Estimates for ideal, clean interfaces

When a hexagonal Ta5N6(0001)/trigonal CaMg2N2(0001) stack is calculated with estimated r²SCAN+rVV10 (remark: this method failed a lab check: work of separation), the ideal work of separation (W_sep) is 2.13 J/m^2.

When a tetragonal Co2B(110)/fcc Cu(110) stack is calculated with estimated r²SCAN+rVV10, the ideal work of separation (W_sep) is 4.08 J/m^2.

We ran estimated r²SCAN+rVV10 on Bi(0001) on TiB(210) (FeB structure) (remark: this method has passed no lab check, and failed one on pairs that react) and found that its separation work is 1.34 J/m^2.

When a tetragonal Ir3Si(001)/rock-salt TbN(100) stack is calculated with estimated r²SCAN+rVV10 (remark: this method failed a lab check: work of separation), the ideal work of separation (W_sep) is 2.83 J/m^2.

We ran estimated r²SCAN+rVV10 on an orthorhombic Y3Ge5(001)/tetragonal ThOS(001) stack (remark: this method failed a lab check: work of separation) and found that its ideal work of separation (W_sep) is 0.87 J/m^2.

We ran estimated r²SCAN+rVV10 on an AlB2-type YSi2(10-11)/monoclinic BiVO4(010) stack (remark: this method failed a lab check: work of separation) and found that its ideal work of separation (W_sep) is 1.24 J/m^2.

We ran estimated r²SCAN+rVV10 on a cubic KCl(100)/PbFCl-type CaHBr(001) stack and found that its ideal work of separation (W_sep) is 0.14 J/m^2.

We ran estimated r²SCAN+rVV10 on a bcc Mo(111)/rhombohedral LaCuO3(01-12) stack and found that its ideal work of separation (W_sep) is 5.88 J/m^2.

When P-1 HfZrO4(001) [baddeleyite (001)] on I4/mmm Ba2ZrS4(001) is calculated with estimated r²SCAN+rVV10, the ideal work of separation (W_sep) is 1.08 J/m^2.

We ran estimated r²SCAN+rVV10 on a scheelite-type CaZnF4(101)/cubic Si(110) stack and found that its ideal work of separation (W_sep) is 1.66 J/m^2.

We ran estimated r²SCAN+rVV10 on a hexagonal Pt2Si3(0001)/orthorhombic Ag2BaSnS4(010) stack (remark: this method failed a lab check: work of separation) and found that its ideal work of separation (W_sep) is 0.93 J/m^2.

We ran estimated r²SCAN+rVV10 on Fm-3m Rh(100) on R-3m Ba3P2O8(01-15) (remark: this method failed a lab check: work of separation) and found that its ideal work of separation (W_sep) is 1.2 J/m^2.